Machine-learning estimates, not calculations

NbTe2(20-1) deposited on MoP(10-10) was studied in ML-estimated r²SCAN+rVV10, where its work of separation per unit area equals 0.62 J/m². Within ML-estimated r²SCAN+rVV10, PdSi(101) deposited on BPO4(100) (remark: this method failed a lab check: work of separation) is found to have a work of separation per unit area of 0.4 J/m². KF(100) deposited on Ba3In2O6(001) was studied in ML-estimated r²SCAN+rVV10, where its work of separation per unit area equals 0.39 J/m². Within ML-estimated r²SCAN+rVV10, LaRh2(100) deposited on AuZn(111) is found to have a work of separation per unit area of 2.98 J/m².